monoclinic zirconium oxide (ZrO$_2$) (No. 14), oxygen-site carbon by ML-DFT-r2SCAN (remark: further charges may be stable) → transition level above valence band (0/-1) 2.99 eV
tetragonal cadmium germanium diarsenide (CdGeAs$_2$) (No. 122), cadmium monovacancy by ML-r2SCAN+rVV10 with HSE06 band edges (remark: further charges may be stable) → transition level above valence band (0/-1) 0.04 eV
tetragonal bismuth(V) fluoride (BiF$_5$) (No. 87), bismuth-site lead by ML-DFT-HSE06 (remark: further charges may be stable) → transition level above valence band (0/-1) 2.30 eV
cubic scandium pyrosilicate (Sc$_2$Si$_2$O$_7$) (No. 227), scandium-site magnesium by ML-DD-RSH-CAM (remark: further charges may be stable) → transition level above valence band (0/-1) 1.50 eV